Estimates, from a fitted model

Each compound, then its ML-estimated Debye temperature θ_D [K]
Al<sub>0.0174</sub>In<sub>0.8526</sub>Pd<sub>1.084</sub>Au<sub>0.046</sub> | 237
TiNbBr | 261
Zn<sub>3</sub>P<sub>2</sub>I<sub>2</sub>O<sub>15</sub> | 355
GaGeAu | 202
NiAu<sub>8</sub> | 173
Yb<sub>0.8</sub>Ca<sub>0.2</sub>Pd<sub>2</sub>Al<sub>3</sub> | 346
CeIr | 155
Cs<sub>10</sub>Ce<sub>3</sub>Cl<sub>19</sub> | 144
V3Br5B2 | 229
HfSiRh | 341
BaFe<sub>2</sub>Si<sub>2</sub> | 355
Fe<sub>0.14</sub>Re<sub>0.86</sub> | 386
Fe<sub>0.75</sub>Co<sub>0.5</sub>Si | 587
YHfNbVSi | 279
LaS<sub>3</sub> | 282
TaFeTe<sub>5</sub> | 167
CaMg<sub>3</sub>Ru<sub>4</sub>O<sub>12</sub> | 549
BaCu2P2 | 307
Nd<sub>2</sub>Mn<sub>2</sub>O<sub>7</sub> | 521
SIrB4 (Pmn21) | 572
MgSiPd<sub>2</sub> | 295
Ag3 Sn7 Tm1 | 201
NaSmTe<sub>2</sub> | 188
Mn<sub>3</sub>IrAs | 332